Surrogate-model predictions for possibly hypothetical materials

1. triclinic Tl2BiInO4 (space group P-1): ML-DFT (r2SCAN) (remark: without LO-TO splitting) top zone-centre optical mode 537 cm-1
2. (100)-oriented cubic CsBaScWO6 surface (space group F-43m): ML-DFT-PBEsol surface energy σ 0.92 J/m2
3. Cs2PdTe5S12 (space group I4/mcm), N on S's site: an ML model of the study of a defect (r²SCAN, against HSE06's band edges) (remark: further charges may be stable) ΔHf of the defect at EF = E_VBM + Eg/2 in its most favorable growth limit 3.15 eV
4. TlW deposited on hafnium oxide: ML-DFT (r2SCAN) (remark: a learned potential made the glass) work of separation with slabs frozen at the interface geometry 0.49 J/m2
5. (111)-oriented monoclinic MnCoB8 surface (space group P2/m): ML-DFT (r2SCAN) surface energy σ 2.12 J/m2
6. Pnma calcium stannate (010) on top of Fd-3m magnesium aluminate (110), fit 2: ML-r²SCAN+rVV10 with HSE06 band edges valence band lineup (CaSnO3 measured from MgAl2O4) 0.13 eV
7. Fr2RbAsF6 (space group Fm-3m): ML-hybrid DFT (HSE06) predicted band gap 5.77 eV
8. (10-2)-oriented monoclinic ordered Cd1.5Hg1.5Si5 surface (space group P21), from the bulk band edges: ML-hybrid DFT (HSE06) VBM depth below vacuum 4.89 eV
9. orthorhombic Zn4GaAg4BiP2S12 (space group Pmn21), V_{Ag}, growth conditions giving the lowest defect formation energy: ML-r²SCAN with HSE06 band edges (remark: further charges may be stable) E_form (EF at midgap) -0.20 eV
10. Pnnm Pd2B (010) on P-4m2 Si3Ge (210) [diamond structure (310)]: ML-r²SCAN+rVV10 (remark: this method failed a lab check) interfacial work of separation 2.54 J/m2
11. P-3m1 tin diselenide (0001) with a Cmcm zirconium monosilicide (001) overlayer: ML-r²SCAN+rVV10 with HSE06 band edges (remark: this method failed a lab check) ΦBn 0.19 eV
12. hexagonal La4AlGeO8 (space group P63/mmc): ML-DFT (r2SCAN) bulk modulus K 124 GPa